Machine-learning estimates for known or invented materials (not simulated directly).

ordered Ba2Ge0.5Si0.5S4 [Pmc21, #26] by ML-HSE06 hybrid DFT -> predicted VBM–CBM gap 3.51 eV
In0.75Ga0.25As/AlP on Si0.75Ge0.25(001) by ML-HSE06 + SOC (remark: this method failed a lab check) -> valence-band edge of the first layer above that of the second layer 1.35 eV
Ti3Ga2N2 [I4/mmm, #139], (105) facet by ML-r2SCAN meta-GGA -> electron work function 3.69 eV
Mg16ThGe7O32 [I-42m, #121] by ML-r²SCAN0 -> formation enthalpy -2.67 eV/atom